Task: estimate the ML-r²SCAN result for non-crystalline Cu26P26Ta48 (remark: a learned potential made the glass; the modulus is about 15% above a fully relaxed glass's).
Answer: Young's modulus 164 GPa

Q: What does ML-HSE06 give for LiAgTiO3 [C2/m, No. 12] (remark: without LO-TO splitting)?
A: The highest optical phonon frequency at Γ is 724 cm⁻¹.

Task: estimate the ML-r²SCAN with HSE06 band edges result for the FeB4/GaAs (100) metal-semiconductor junction (remark: this method failed a lab check).
Answer: electron injection barrier 0.6 eV

Q: What does ML-r²SCAN+rVV10 give for neutral V_Zn in ordered ZnSe0.8Te0.2 [R3m, No. 160] (Zn-rich)?
A: The ΔE_f is 2.2 eV.

Task: estimate the ML-r²SCAN result for Mg3Sc4Nb3Ge3Ru7 [P4mm, No. 99].
Answer: estimated electronic band gap 0.0 eV

Task: estimate the ML-r²SCAN result for a dilute Ge solute in Ta [Im-3m].
Answer: impurity solution energy relative to its pure element -0.6 eV

Q: What does ML-r²SCAN give for amorphous Nb41Bi33La16Al10 oxide (remark: a learned potential made the glass)?
A: The ε(0) is 24.

Q: What does ML-r²SCAN+rVV10 give for Pb (001) bonded to Ta2C (01−11) (remark: this method failed a lab check)?
A: The reversible work per unit area to separate the interface into two free surfaces is 1.7 J m-2.